# Predictions of a model fitted to DFT for materials that may not exist

Calculations on Al2Nb4W (space group P-1) with ML-DFT (r2SCAN) yield an elastic stiffness constant C44 of 71.8 GPa.
With ML-DFT (r2SCAN), we obtain for SrMnGe2 (space group P21/m) an elastic stiffness constant C44 of 36.1 GPa.
With ML-DFT (r2SCAN), we obtain for Ba2ReO3N (space group Cmcm) an elastic stiffness constant C44 of 53.7 GPa.
Calculations on F2RhZn7 (space group P4mm) with ML-DFT (r2SCAN) yield an elastic stiffness constant C44 of 30.5 GPa.
With ML-DFT (r2SCAN), we obtain for RuCuAu (space group Pmn21) an elastic stiffness constant C44 of 59.5 GPa.
Calculations on CaGa2O4 (space group Fd-3m) with ML-DFT (r2SCAN) yield an elastic stiffness constant C44 of 74.2 GPa.
With ML-DFT (r2SCAN), we obtain for Sr4CeTeP4PdO (space group Cm) an elastic stiffness constant C44 of 32.3 GPa.
With ML-DFT (r2SCAN), we obtain for Ge5Se6 (space group C2/m) an elastic stiffness constant C44 of 22.7 GPa.